{"formula": "amorphous cobalt-iron-zirconium-boron alloy (53 at.% Co, 30 at.% Fe, 8 at.% Zr and 9 at.% B)", "xc": "ML-r²SCAN", "remark": "a learned potential made the glass", "density [g/cm³]": 8.0}
{"formula": "a-GeSe (atomic ratio Ge:Se = 13:87)", "xc": "ML-r²SCAN+rVV10", "remark": "a learned potential made the glass", "density [g/cm³]": 4.2}
{"formula": "CoZrB metallic glass (atomic ratio Co:Zr:B = 69:8:23)", "xc": "ML-r²SCAN", "remark": "a learned potential made the glass", "density [g/cm³]": 8.1}
{"formula": "a-Hf–La–Si–O–N (23.4 at.% Hf, 12.1 at.% La, 4.8 at.% Si, 29.8 at.% O and 29.8 at.% N)", "xc": "ML-r²SCAN+rVV10", "remark": "a learned potential made the glass", "density [g/cm³]": 8.0}
{"formula": "amorphous Cr61Al21Si10Hf8 oxide", "xc": "ML-r²SCAN+rVV10", "remark": "a learned potential made the glass", "density [g/cm³]": 4.1}
{"formula": "FeNbCo metallic glass (atomic ratio Fe:Nb:Co = 65:25:10)", "xc": "ML-r²SCAN", "remark": "a learned potential made the glass", "density [g/cm³]": 8.2}
{"formula": "CoTaB metallic glass (atomic ratio Co:Ta:B = 64:21:15)", "xc": "ML-r²SCAN", "remark": "a learned potential made the glass", "density [g/cm³]": 11.3}
{"formula": "amorphous Hf64Ni19Y17 oxide", "xc": "ML-r²SCAN+rVV10", "remark": "a learned potential made the glass", "density [g/cm³]": 8.4}
{"formula": "a-Hf–Al–Sn–O–N (24.5 at.% Hf, 6.6 at.% Al, 3.8 at.% Sn, 61.8 at.% O and 3.3 at.% N)", "xc": "ML-r²SCAN+rVV10", "remark": "a learned potential made the glass", "density [g/cm³]": 8.3}
{"formula": "a-SiTeSe (atomic ratio Si:Te:Se = 15:72:13)", "xc": "ML-r²SCAN+rVV10", "remark": "a learned potential made the glass", "density [g/cm³]": 5.0}
{"formula": "a-Nb3B2", "xc": "ML-r²SCAN", "remark": "a learned potential made the glass", "density [g/cm³]": 7.4}
{"formula": "amorphous Ga39As23Se38", "xc": "ML-r²SCAN+rVV10", "remark": "a learned potential made the glass", "density [g/cm³]": 4.9}
{"formula": "a-Hf–Ta–Y–O (11.3 at.% Hf, 11 at.% Ta, 11 at.% Y and 66.7 at.% O)", "xc": "ML-r²SCAN+rVV10", "remark": "a learned potential made the glass", "density [g/cm³]": 7.8}
{"formula": "amorphous Si86Zr14 oxynitride with 70% N", "xc": "ML-r²SCAN+rVV10", "remark": "a learned potential made the glass", "density [g/cm³]": 3.3}
{"formula": "a-Si–Ti–Al–O (23.4 at.% Si, 7.4 at.% Ti, 3 at.% Al and 66.2 at.% O)", "xc": "ML-r²SCAN+rVV10", "remark": "a learned potential made the glass", "density [g/cm³]": 2.5}
{"formula": "amorphous Pb76Sn15Mg9 oxide", "xc": "ML-r²SCAN+rVV10", "remark": "a learned potential made the glass", "density [g/cm³]": 7.7}
{"formula": "a-HfTe (atomic ratio Hf:Te = 17:83)", "xc": "ML-r²SCAN+rVV10", "remark": "a learned potential made the glass", "density [g/cm³]": 6.3}
{"formula": "a-W–Zn–O (20.9 at.% W, 8.1 at.% Zn and 70.9 at.% O)", "xc": "ML-r²SCAN+rVV10", "remark": "a learned potential made the glass", "density [g/cm³]": 5.6}
{"formula": "amorphous Fe68B16Co16", "xc": "ML-r²SCAN", "remark": "a learned potential made the glass", "density [g/cm³]": 7.6}
{"formula": "a-Al–Si–B–Ti–O (13.6 at.% Al, 11.7 at.% Si, 6.6 at.% B, 4.8 at.% Ti and 63.3 at.% O)", "xc": "ML-r²SCAN+rVV10", "remark": "a learned potential made the glass", "density [g/cm³]": 2.6}
{"formula": "FeMoBP metallic glass (atomic ratio Fe:Mo:B:P = 80:3:4:13)", "xc": "ML-r²SCAN", "remark": "a learned potential made the glass", "density [g/cm³]": 7.3}
{"formula": "FeZrCoSi metallic glass (atomic ratio Fe:Zr:Co:Si = 69:13:8:10)", "xc": "ML-r²SCAN", "remark": "a learned potential made the glass", "density [g/cm³]": 7.3}
{"formula": "a-Ta–B–Si–O (12 at.% Ta, 11.6 at.% B, 9.7 at.% Si and 66.7 at.% O)", "xc": "ML-r²SCAN+rVV10", "remark": "a learned potential made the glass", "density [g/cm³]": 4.3}
{"formula": "a-B–W–O (30.7 at.% B, 5.8 at.% W and 63.5 at.% O)", "xc": "ML-r²SCAN+rVV10", "remark": "a learned potential made the glass", "density [g/cm³]": 3.0}